Estimates for ideal, clean interfaces

## Ibam Ba₂ZnSb₂ (011) on a R3̄c LaAlO₃ (101̄4) substrate
ML-predicted r²SCAN+rVV10 results
work of separation: 1.09 J/m²

## Pna21 CdP2(100) on P-31m PbSb2O6(10-12)
ML-predicted r²SCAN+rVV10 results
work of separation: 1.3 J/m²

## P6₃/mmc Ru (101̄0) on a R3̄ CaSnF₆ (112̄0) substrate
ML-predicted r²SCAN+rVV10 results
remark: this method failed a lab check: work of separation
work of separation: 0.77 J/m²

## F4̄3m AlSb (100) on a F4̄3m ZnTe (110) substrate
ML-predicted r²SCAN+rVV10 results
work of separation: 0.68 J/m²

## Fm3̄m Ag (111) on a Pm3̄m HfIr₃ (111) substrate
ML-predicted r²SCAN+rVV10 results
work of separation: 3.31 J/m²

## I4̄ Ni₃P (110) on a Pm3̄m MgAu (100) substrate
ML-predicted r²SCAN+rVV10 results
work of separation: 2.46 J/m²

## Fm3̄m VH₂ (111) on a Fm3̄m YSb (100) substrate
ML-predicted r²SCAN+rVV10 results
work of separation: 1.22 J/m²

## I4₁/a BaWO₄ (112) on a P4₂/mnm ZnF₂ (100) substrate
ML-predicted r²SCAN+rVV10 results
work of separation: 0.86 J/m²